# Machine-learning estimates

ML-DFT-r2SCAN gives the (110) surface of (NH4)2NaGaF6 [Fm-3m] an ionization energy of 8.37 eV.